Rough figures, taken from calculations and perturbed at random.

Going by approximate HSE06, the binding energy (positive if bound) for Ga_{Al}^{0} + Zn_{Al}^{0} → (Ga_{Al}-Zn_{Al})^{0} for the gallium–zinc complex (Ga_{Al}–Zn_{Al}) in AlN should be about 0.46 eV.
The change in electron Schottky barrier height that approximate HSE06 with spin–orbit coupling assigns to the As-doped a-Ti0.50Si0.50/Si contact (sample 6, dopant on Si site 1 in the film, coordination 2 Ti + 4 Si) is -0.20 eV.
The binding energy (positive if bound) for F_{O}^{+1} + Ga_{Mg}^{+1} → (F_{O}-Ga_{Mg})^{+2} obtained with approximate PBE0 for F on O's site next to Ga on Mg's site in MgO (Fm-3m) is -0.8 eV.
We report the approximate r2SCAN ε(-6/-4) − Ev for the carbon–germanium complex (C_{Al}–Ge_{Al}) in corundum (Al2O3) (remark: C_Al–Ge_Al(-4) can rearrange into a lower defect; C_Al–Ge_Al(-4) has rearranged away from the named sites; the host may rearrange around C_Al–Ge_Al(-4); C_Al–Ge_Al(-4) may not be converged; C_Al–Ge_Al(-6) has rearranged away from the named sites; some electrons of C_Al–Ge_Al(-6) may be the host's own; C_Al–Ge_Al(-6) may not be converged) as 6.49 eV.
For the barrier height for electrons going from CaO2 to Y3TaO7 of the orthorhombic Y3TaO7 (010)/tetragonal CaO2 (001) heterojunction, approximate r²SCAN+rVV10 with HSE06 band edges yields about 0.19 eV.
Question: For the Ru (10-11) GB + 2 C (interstitial, sites 1 and 3), what is the segregation energy normalised per defect in approximate r²SCAN (Ansatz, relaxing)? Answer: about -0.44 eV.
Within approximate HSE06, the binding energy (positive if bound) for neutral pair from neutral constituents for the hafnium–strontium complex (Hf_{Al}–Sr_{La}) in rhombohedral LaAlO3 (R-3c) comes to 5.03 eV.
